ML estimates (not calculations).

When a (001)-oriented surface of orthorhombic Na₆Mn₃GeO₁₀ (space group Amm2) is calculated with ML-r2SCAN, the ionization energy is 2.44 eV.